Estimates for ideal, clean interfaces

crystal, theory, remark, work of separation W_sep [J m-2]
film of NiPS3 (001) on trigonal GeO2 (10-10), estimated r²SCAN+rVV10, -, 0.32
film of TaGe2 (10-11) on RbI (100), estimated r²SCAN+rVV10, this method failed a lab check: work of separation, 0.34
film of Cu (100) on rhombohedral InSe (0001), estimated r²SCAN+rVV10, this method failed a lab check: work of separation, 0.78
film of YP (100) on PtGe2 (010), estimated r²SCAN+rVV10, -, 1.34
film of TmAu (111) on SrS2 (001), estimated r²SCAN+rVV10, this method failed a lab check: work of separation, 2.53
film of HoMg (100) on KErS2 (10-11), estimated r²SCAN+rVV10, this method failed a lab check: work of separation, 1.02
film of LiZn (100) on Co2Al9 (001), estimated r²SCAN+rVV10, -, 2.04
film of CoGa3 (001) on ScGe (010), estimated r²SCAN+rVV10, -, 2.31
film of LaGa2 (0001) on MnAs (10-10), estimated r²SCAN+rVV10, -, 2.01
film of TiW (110) [bcc (110)] on AgInTe2 (110), estimated r²SCAN+rVV10, this method failed a lab check: work of separation, 2.3
Sr (001) deposited on Fe2P-type Pd2Si (10−11), estimated r²SCAN+rVV10, "this method has passed no lab check, and failed one on pairs that react", 2.04
Pnma TcP3(100) on P-3m1 MgAl2C2(10-11), estimated r²SCAN+rVV10, -, 1.12